Surrogate-model predictions for real and hypothetical materials:

Task: estimate the ML-HSE06 result for a (110)-oriented surface of CaZn3O7 (space group Pnma) (from the bulk band edges).
Answer: ionization energy 6.4 eV

Task: estimate the ML-r2SCAN+rVV10 result for non-crystalline Ta77Si17H6 (at.%, ρ = 1.979 g/cm³) (remark: a learned potential made the glass).
Answer: Young's modulus 172 GPa

Task: estimate the ML-r2SCAN with HSE06 band edges result for Y vacancy in YNdO3 (space group I212121) (remark: further charges may be stable; 4f levels left out).
Answer: transition level above valence band (+1/0) 1.1 eV

Task: estimate the ML-r²SCAN result for a (321)-oriented surface of Fe2Pd3Cd2 (space group I4/mmm).
Answer: surface energy 1.4 J/m2

Task: estimate the ML-r2SCAN+rVV10 with HSE06 band edges result for a rock-salt PaN(110)/tetragonal AlInP2(100) [zincblende (110)] Schottky contact (remark: this method failed a lab check).
Answer: electron barrier 1.0 eV

Q: What does ML-r²SCAN give for LiBiPd2S4 (space group P4/nmm)?
A: The static permittivity is 25.

Task: estimate the ML-r2SCAN+rVV10 result for non-crystalline Hf0.83B0.13Si0.04O1.431N0.336 (remark: a learned potential made the glass).
Answer: density 8.8 g/cm³

Q: What does ML-r2SCAN+rVV10 give for a tetragonal Ba2Nb5O9(001)/cubic GaAs(100) stack, coincidence cell 2 (remark: this method failed a lab check)?
A: The work of separation is 1.1 J/m².

Q: What does ML-r2SCAN+rVV10 give for S and Se on each other's sites in Zn8Se7S (space group P-1) (charge: 0)?
A: The energy to exchange two nearby atoms is -0.1 eV.

Task: estimate the ML-r²SCAN result for the (110) surface of Pr24Mg7Hf (space group P4/mmm).
Answer: surface energy 0.9 J/m2

Q: What does ML-r²SCAN give for La2Nb3Sr (space group P-1)?
A: The estimated band gap is 0.0 eV.

Task: estimate the ML-r2SCAN+rVV10 with HSE06 band edges result for Fm-3m Au(100) on F-43m InP(100), fit 2 (remark: this method failed a lab check).
Answer: electron barrier 0.6 eV

Q: What does ML-HSE06 with spin–orbit coupling give for a Hg0.25Mg0.75S0.375Se0.3125Te0.3125/Al0.125Ga0.875Sb heterostructure, coherently strained to (001)-oriented AlAs0.125Sb0.875 (remark: this method failed a lab check)?
A: The electron barrier from the first layer into the second is 0.3 eV.

Q: What does ML-HSE06 with spin–orbit coupling give for an In0.25Ga0.75As/In0.5625Al0.4375P heterostructure, coherently strained to (110)-oriented In0.5Al0.5As (remark: this method failed a lab check)?
A: The hole barrier from the first layer into the second is 0.6 eV.

Task: estimate the ML-r2SCAN+rVV10 result for the Nb2AgS4 bilayer (remark: this method failed a lab check).
Answer: work of separation 0.41 J/m²

Q: What does ML-HSE06 give for the point defect Cr_Mg in Mg3Cr2Se9 (space group P21/m) (remark: further charges may be stable)?
A: The transition level above valence band (+1/0) is 0.5 eV.